Machine-learning estimates for materials that may not exist

| crystal | theory | remark | result |
|---|---|---|---|
| amorphous Si78Ta14Al8 oxynitride with 12% N | ML-r2SCAN meta-GGA | a learned potential made the glass | predicted E$_g$ (with band tails) 3.0 eV |
| amorphous As18Te36Se46 | ML-HSE06 hybrid DFT | a learned potential made the glass | predicted E$_{gap}$ (excl. tail states) 1.6 eV |
| amorphous Al39Ge28Ta26Sc7 oxide | ML-HSE06 hybrid DFT | a learned potential made the glass | predicted E$_g$ (with band tails) 5.0 eV |
| amorphous La46Ti41Si13 oxide | ML-HSE06 hybrid DFT | a learned potential made the glass | predicted E$_g$ (with band tails) 4.7 eV |
| amorphous Sb45Al43Mg12 oxide | ML-r2SCAN meta-GGA | a learned potential made the glass | predicted E$_g$ (with band tails) 2.9 eV |
| a-Al$_{0.78}$Ga$_{0.22}$O$_x$N$_y$ (N/(N+O) = 0.35) | ML-r2SCAN meta-GGA | a learned potential made the glass | predicted E$_g$ (with band tails) 2.8 eV |
| amorphous As23Te67Se10 | ML-r2SCAN+D3 | a learned potential made the glass | predicted E$_{gap}$ (excl. tail states) 1.0 eV |
| a-SiO$_2$-Y$_2$O$_3$-SrO (21.2 mol% Y$_2$O$_3$ and 8.5 mol% SrO, balance SiO$_2$) | ML-HSE06 hybrid DFT | a learned potential made the glass | predicted E$_g$ (with band tails) 5.7 eV |
| amorphous Ga14Ge32S47Se7 | ML-r2SCAN+D3 | a learned potential made the glass | predicted E$_{gap}$ (excl. tail states) 1.9 eV |
| a-Si$_{0.91}$Al$_{0.09}$O$_x$N$_y$ (N/(N+O) = 0.3) | ML-r2SCAN meta-GGA | a learned potential made the glass | predicted E$_g$ (with band tails) 3.9 eV |
| a-Si$_{0.75}$Al$_{0.13}$Y$_{0.12}$O$_x$N$_y$ (N/(N+O) = 0.1) | ML-r2SCAN meta-GGA | a learned potential made the glass | predicted E$_g$ (with band tails) 4.1 eV |
| a-Se$_{49}$As$_{41}$Sb$_{10}$ | ML-r2SCAN+D3 | a learned potential made the glass | predicted E$_{gap}$ (excl. tail states) 1.6 eV |
| a-Ta$_2$O$_5$-SiO$_2$ (42.9 mol% Ta$_2$O$_5$, balance SiO$_2$) | ML-HSE06 hybrid DFT | a learned potential made the glass | predicted E$_g$ (with band tails) 4.9 eV |
| amorphous Y$_2$O$_3$-doped GeO$_2$ (4.7 mol% Y$_2$O$_3$) | ML-r2SCAN meta-GGA | a learned potential made the glass | predicted E$_g$ (with band tails) 3.7 eV |
| a-Ge$_{55}$Se$_{15}$Si$_{10}$S$_{10}$Te$_{10}$ | ML-HSE06 hybrid DFT | a learned potential made the glass | predicted E$_{gap}$ (excl. tail states) 1.6 eV |
| a-Se$_{41}$Si$_{29}$Te$_{25}$S$_5$ | ML-HSE06 hybrid DFT | a learned potential made the glass | predicted E$_{gap}$ (excl. tail states) 2.4 eV |